Properties predicted by machine learning for possibly hypothetical materials:

Calculations on C12H11N3O3 (P-1) with ML-r²SCAN+rVV10 yield a hole effective mass of 8 m0. Calculations on a CaSnO3/SrZrxTi1−xO3 (x = 0.75) heterostructure on a (001) SrTiO3 substrate with an ML model of a dielectric-dependent hybrid+SOC (remark: this method failed a lab check) yield a barrier height for holes going from CaSnO3 to SrZr0.75Ti0.25O3 of -0.5 eV. Calculations on monolayer PdSe2 on TiN(110) with ML-r²SCAN+rVV10 yield an unrelaxed work of adhesion of 2.7 J m⁻². With ML-HSE06 with spin-orbit coupling where it matters, over all directions, we obtain for H1 Rb1 Se3 Si1 (C2/m) an electron band mass of 0.5 m0. Calculations on P-3m1 Sb2Te(0001) on I4/mmm Sr2ZnN2(001) with ML-r²SCAN+rVV10 (remark: this method failed a lab check) yield a separation work of 0.6 J m⁻². Calculations on selenium vacancy migration in Se (Fd-3m) (path: the easiest) with ML-r²SCAN on a learned potential's paths yield a migration barrier Em of 0.4 eV. With ML-r²SCAN+rVV10, we obtain for the dilute limit of Ag doping in Sb (R-3m) an impurity solution energy relative to its pure element of 0.9 eV. With ML-HSE06 hybrid DFT, we obtain for a copper atom occupying a tellurium lattice site in Ir2 Sb4 Sn1 Te1 (Pnnm) (remark: further charges may be stable) a (0/1-) acceptor level above the valence band of 0.1 eV. With ML-r2SCAN meta-GGA, we obtain for amorphous Sc0.44Si0.34Mg0.22O0.78N0.52 (remark: a learned potential made the glass) a formation energy per atom (ΔEf) of -2.5 eV atom⁻¹. Calculations on a Si1−xGex (x = 0.25)/Si heterostructure on a (001) Si0.90625Ge0.09375 substrate with ML-HSE06+SOC (remark: this method failed a lab check) yield a barrier height for electrons going from Si0.75Ge0.25 to Si of -0.1 eV. Calculations on amorphous MgO-ZrO2-Na2O (molar ratio 68.1:27.2:4.7) with ML-r²SCAN with HSE06's shift (remark: a learned potential made the glass; this method failed a lab check) yield an estimated optical band gap (Tauc) of 5.1 eV. With an ML model of the study of adsorption in HSE06+D4 (starting from r²SCAN's structures), we obtain for a (10-1) slab of Ca1 O5 Pb4 (C2/m) an energy of adsorption of fluorine from D4-corrected HSE06 of 1.0 eV. With ML-PBEsol+SOC, we obtain for Ba24 Ga12 In2 La1 Pt1 (Cmcm) a ρ(300 K) of 250 μΩ-cm. With ML-r²SCAN+D3, we obtain for amorphous Se78Si12S10 (remark: a learned potential made the glass) an estimated energy gap excluding band tails of 1.8 eV. With ML-r²SCAN+rVV10, we obtain for As2SO6(001) [P2_12_12] covered by Bi2Te3(0001) [R-3m] (remark: this method failed a lab check) a separation work of 0.2 J m⁻². With ML-r²SCAN+rVV10 with HSE06 band edges, we obtain for the ZnGa2O4(100) [Fd-3m]/SrCN2(01-12) [R-3m] interface a barrier height for holes going from ZnGa2O4 to SrCN2 of -2.1 eV. With ML-RPBE, we obtain for a (100) slab of Co1 Cr4 Ni1 O8 (F-43m) a RPBE-calculated carbon adsorption energy ΔE_C* of 3.5 eV. With ML-r2SCAN meta-GGA, we obtain for a (001) slab of Al16 La7 Sb1 (P-1) a surface energy per unit area of 0.9 J m⁻². With ML-r²SCAN+rVV10, we obtain for B1 Bi2 Ca5 (Pnma) an estimated band gap Eg of 0.0 eV. With ML-r²SCAN+rVV10 with HSE06 band edges, we obtain for the Na2S(111) [Fm-3m]/AgCoO2(0001) [P6_3/mmc] interface a barrier height for holes going from Na2S to AgCoO2 of -1.2 eV. With ML-r²SCAN+rVV10 with HSE06 band edges, we obtain for the Mo(110)–1L-WSe2 interface (remark: this method failed a lab check) an Ec − EF at the interface of 0.7 eV. Calculations on Pd(111) on CaZrO3(001) with ML-r²SCAN+rVV10 with HSE06 band edges yield an Ec − EF at the interface of 2.5 eV. With ML-DFT (PBEsol), we obtain for a (110) slab of Hf1 Rh2 Y2 (P4/mbm) a vacuum work function of 3.3 eV. With ML-r2SCAN meta-GGA, we obtain for Au1 B2 Pt2 (I4/mmm) a shear modulus μ of 59 GPa.